These notes report only estimates from a machine-learned model of what the named methods would give, not calculations or measurements. Some random noise has been added.

Based on surrogate DFT (r2SCAN), the interface segregation energy (referenced to the dopant inside the semiconductor, negative if the best interface site attracts it) for interstitial Cu at an interface site in the titanium monosilicide/germanium (111) stack (remark: an idealized interface) is estimated at -1.6 eV.
We report the surrogate DFT (r2SCAN) segregation energy (best interface site versus semiconductor bulk, negative values favour pile-up) for S occupying one Si site placed at the YIn3 (relaxed from COD 1539399)-on-silicon (110) interface (remark: an idealized interface) as -3.2 eV.
The surrogate DFT (r2SCAN) interfacial dopant segregation energy for an interface between HfGe (FeB type) and SiGe (001) containing an extra Hf atom between lattice sites (remark: an idealized interface) is -2.9 eV.
For Ti3Ir on silicon (110) with the Na_i defect at the interface (remark: an idealized interface), the interface segregation energy expected from surrogate DFT (r2SCAN) is -0.79 eV.
The interface segregation energy obtained with surrogate DFT (r2SCAN) for a single Cr interstitial at the interface that silicon (001) forms with La0.8Si0.2O1.6 (remark: an idealized interface; a learned potential made the glass) is -0.8 eV.
The table lists the surrogate DFT (r2SCAN) segregation energy per atom (most stable interface position minus a position inside the semiconductor) for an extra B atom between lattice sites at the LaIr2/silicon (110) interface (remark: an idealized interface) as -4.1 eV.
For reference, the surrogate DFT (r2SCAN) segregation energy (minimum dopant energy over interface sites minus its energy within the semiconductor) for a single Be atom replacing Si at the interface that silicon (111) forms with titanium digermanide (remark: an idealized interface) is -2.3 eV.
